Machine-learning estimates, not calculations

film of hexagonal Ta2AlC(0001) on tetragonal MoO2(100) | ML-estimated r2SCAN+rVV10 | work of separation: 3.79 J/m²